Surrogate-model predictions

| crystal | theory | remark | work of separation [J/m²] |
|---|---|---|---|
| I-42d AgInS2(110) on P-3m1 SrMg2Sb2(0001) | surrogate r2SCAN+rVV10 | - | 0.9 |
| Pnma PtGe(101)/F-43m GaSb(111)A | surrogate r2SCAN+rVV10 | this method failed a lab check: work of separation | 1.4 |